NiIr in Pmmn was studied in ML-r²SCAN, where its incompressibility equals 290 GPa.

Al0.125Ga0.875As/AlP0.6875Sb0.3125 on GaAs(001) was studied in ML-HSE06 with spin–orbit coupling (remark: this method failed a lab check), where its VBO (Al₀.₁₂₅Ga₀.₈₇₅As − AlP₀.₆₈₇₅Sb₀.₃₁₂₅) equals 0.10 eV.

Within ML-r2SCAN+rVV10, orthorhombic CsDy₂Li₃Se₅ in Cmcm is found to have an electron effective mass m* of 0.61 m_e.

an InAs(110)/GeSb₂Te₄(0001) junction was studied in ML-r2SCAN+rVV10 (remark: this method failed a lab check), where its work per unit area to separate the interface into two free surfaces equals 0.29 J/m^2.

Fm-3m CaF2(111) on Fd-3m Ca2Ta2O7(110) was studied in ML-r2SCAN+rVV10 with HSE06 band edges, where its VBO (CaF₂ − Ca₂Ta₂O₇) equals -3.81 eV.

triclinic Cu₄P₃Se₄ (10-2) in P-1 (from the bulk band edges) was studied in ML-r²SCAN, where its E_vac − E_VBM equals 5.19 eV.

tetragonal Ca₂HfZn₆CuPt₁₁ in I-4 was studied in ML-r²SCAN, where its estimated VBM–CBM gap equals 0.00 eV.

Within ML-HSE06 with spin–orbit coupling, the Cd₀.₃₇₅Mg₀.₆₂₅S₀.₂₅Se₀.₇₅/InₓAl₁₋ₓAs (x = 0.6875) heterojunction, pseudomorphic on InP(001) (remark: this method failed a lab check) is found to have a VBO (Cd₀.₃₇₅Mg₀.₆₂₅S₀.₂₅Se₀.₇₅ − In₀.₆₈₇₅Al₀.₃₁₂₅As) of -1.39 eV.

Within ML-r²SCAN, cubic barium disilicide (remark: without LO-TO splitting) is found to have a highest-frequency Γ mode without LO–TO splitting of 376 cm^-1.

Li4TaNb3O12 in R3 was studied in ML-r²SCAN, where its ε_s equals 36.9.

monoclinic NdTiMn₂WO₈ in C2 was studied in ML-HSE, where its high-frequency dielectric constant ε_∞ equals 4.91.

SrGeO3/KNbO3 on KNbO3(001) was studied in an ML model of a dielectric-dependent hybrid with spin–orbit coupling (remark: this method failed a lab check), where its CBO (KNbO₃ − SrGeO₃) equals 0.64 eV.

Within ML-r²SCAN, tetragonal Y₆Ga₃Ir₂Pt₃ in P-4m2 is found to have a ρ(300 K) of 91 μΩ-cm.

Mg2Al2Po2S3 in Cmm2 (at 300 K) was studied in ML-r2SCAN+rVV10, where its isotopically pure lattice thermal conductivity equals 4.2 W/m·K.

A neutral Sr vacancy defect in tetragonal SrPd₂As₂ in I4/mmm (Sr-rich) was studied in ML-r²SCAN, where its energy of formation equals 3.73 eV.

K2Cr(NiO3)(SO4) in P21/m was studied in ML-r2SCAN+U, where its estimated VBM–CBM gap equals 2.17 eV.